Estimates for ideal, clean interfaces

Formula; Method; Remark; Ideal work of separation [J/m^2]
monoclinic Sr2Ru3O10(100) on a cubic RhSi(111) substrate; surrogate r2SCAN+rVV10; -; 2.78
TaN(10−11) (ε-TaN type) with a Pt(111) overlayer; surrogate r2SCAN+rVV10; this method has passed no lab check, and failed one on pairs that react; 4
L12 Ni3Si(100) on a cubic LaN(100) substrate; surrogate r2SCAN+rVV10; this method failed a lab check: work of separation; 2.35
tetragonal FePt(101) on an orthorhombic InGaN2(010) [wurtzite (10-10)] substrate; surrogate r2SCAN+rVV10; this method failed a lab check: work of separation; 1.96
orthorhombic perovskite SrNbO3(100) on a C15 PrPt2(110) substrate; surrogate r2SCAN+rVV10; -; 2.75
hexagonal Tc(0001) on a rhombohedral KLaTe2(01-12) substrate; surrogate r2SCAN+rVV10; this method failed a lab check: work of separation; 1.56
cubic CsPbBr3(100) on a cubic ZnGa2O4(100) substrate; surrogate r2SCAN+rVV10; -; 1.09
hexagonal Mg(10-10) on a cubic Rb2S(111) substrate; surrogate r2SCAN+rVV10; this method failed a lab check: work of separation; 0.34
bct In(001) on a rhombohedral Al2O3(0001) substrate; surrogate r2SCAN+rVV10; this method failed a lab check: work of separation; 0.84
body-centered cubic Ta(110) on a face-centered cubic Au(110) substrate; surrogate r2SCAN+rVV10; -; 4.26
body-centered cubic Li(100) on a face-centered cubic Pd(111) substrate; surrogate r2SCAN+rVV10; -; 3.05
Ca-terminated orthorhombic perovskite-type CaSnO3(010) with a Hf(0001) overlayer; surrogate r2SCAN+rVV10; this method failed a lab check: a work of adhesion's change between two substrates; 1.95